Estimates, from a fitted model

ML-estimated volume per atom V₀ [Å³]
SbPH4ClO3 14.22
RhDyAs5 19.72
Ru2Ga (Fd-3m, no. 227) 13.88
Ni3Co4Na2F20 12.22
MnNa2P2S8Sr 23.1
Rh4TbNb3Ba12O27 15.58
NiTbSb3 (Pbcm, no. 57) 22.9
LiFe6Ga 12.35